Estimated by a model fitted to DFT

Hf0.5Zr0.5O2 in hafnia's polar orthorhombic form, with Hf and Zr in alternate (001) planes, N_O-Re_Hf complex | ML-predicted HSE06 (remark: shallow levels aren't counted) | ε(+8/+6) above the valence band maximum: 0.74 eV
alpha-Al2O3 [R-3c], germanium replacing an aluminum atom next to an extra, interstitial manganese atom | surrogate HSE06 (remark: shallow levels aren't counted) | thermodynamic +2/+1 level above the valence band: 4.6 eV
monoclinic HfO2 [P21/c], Nb on Hf's site next to interstitial F | ML-predicted HSE06 (remark: shallow levels aren't counted) | transition level for +1/0 relative to the VBM: 0.9 eV
4H-SiC [P63mc], nearest-neighbor pair of an extra, interstitial fluorine atom and a F_Si substitution | ML-HSE06 (remark: shallow levels aren't counted) | +2/+1 level relative to the VBM: 1.21 eV
molybdenite (MoS2) [P63/mmc], In on the Mo sublattice with Si at a site normally held by Mo as its nearest neighbour | surrogate HSE06 (remark: shallow levels aren't counted) | transition level above valence band (-2/-3): 1 eV